Machine-learning estimates for known or invented materials (not simulated directly).

AgAlS2(101) [I-42d] deposited on Li3P(0001) [P63/mmc] / ML-r2SCAN+rVV10 (remark: this method failed a lab check) / work of separation per unit area: 1.03 J/m^2